Estimates for ideal, clean interfaces

surrogate r2SCAN+rVV10 predicts that Mo2C(010)/Rh2O3(010) (remark: this method failed a lab check: work of separation) has an interface separation energy of 4.11 J/m^2.
surrogate r2SCAN+rVV10 gives NbSi2(10-11)/BeSiN2(010) (remark: this method failed a lab check: work of separation) an interface separation energy of 2.17 J/m^2.
surrogate r2SCAN+rVV10 predicts that SiTe2(0001)/SrGeO3(10-1) (remark: this method failed a lab check: work of separation) has an interface separation energy of 0.24 J/m^2.
surrogate r2SCAN+rVV10 gives A15 W(100)/TaGe2(10-10) an interface separation energy of 4.76 J/m^2.
surrogate r2SCAN+rVV10 predicts that P63/mmc Ta2AlC(0001) on I4/mmm WSi2(110) has an interface separation energy of 5.21 J/m^2.
surrogate r2SCAN+rVV10 gives TiPtSn(110)/NaBr(100) an interface separation energy of 0.53 J/m^2.
surrogate r2SCAN+rVV10 gives Pm-3m ScPt3(110) on Fm-3m K2Te(110) (remark: this method failed a lab check: work of separation) an interface separation energy of 1.48 J/m^2.
surrogate r2SCAN+rVV10 predicts that Ir(111) on BaO-ended BaTiO3(001) (cubic perovskite structure) (remark: this method failed a lab check: a work of adhesion's change between two substrates) has a work of interfacial separation per unit area of 0.96 J/m^2.